Estimated by a model fitted to DFT

At the ML-r2SCAN+rVV10 level, Pm-3m TiIr3(111) on Pm-3m YbPd(111) shows a work of separation (WoS) of 3.2 J/m^2. At the ML-r2SCAN+rVV10 level, SrGa<sub>4</sub> (101) (I4/mmm)/Zr<sub>3</sub>O (10-11) (R-3c) shows a work of separation (WoS) of 2.9 J/m^2. At the ML-r2SCAN+rVV10 level, Y<sub>2</sub>C<sub>3</sub> (110) (I-43d)/ThCl<sub>4</sub> (101) (I4<sub>1</sub>/amd) (remark: this method failed a lab check: work of separation) shows a work of separation (WoS) of 1.4 J/m^2. At the ML-r2SCAN+rVV10 level, C2/m TiO(001) on R-3m RbTmS2(10-14) (remark: this method failed a lab check: work of separation) shows a work of separation (WoS) of 1.6 J/m^2. According to ML-r2SCAN+rVV10, Gd<sub>3</sub>NbO<sub>7</sub> (010) (Cmcm)/YN (100) (Fm-3m) has a work of separation (WoS) of 0.9 J/m^2. At the ML-r2SCAN+rVV10 level, Pm-3m LiTl(100) on I41/amd Zr9S2(001) shows a work of separation (WoS) of 2.4 J/m^2. According to ML-r2SCAN+rVV10, TbTe (100) (Fm-3m)/MgI<sub>2</sub> (0001) (P-3m1) (remark: this method failed a lab check: work of separation) has a work of separation (WoS) of 0.3 J/m^2. According to ML-r2SCAN+rVV10, ZrSi<sub>2</sub> (010) (Cmcm)/CaMg<sub>2</sub>As<sub>2</sub> (0001) (P-3m1) (remark: this method failed a lab check: work of separation) has a work of separation (WoS) of 1.7 J/m^2.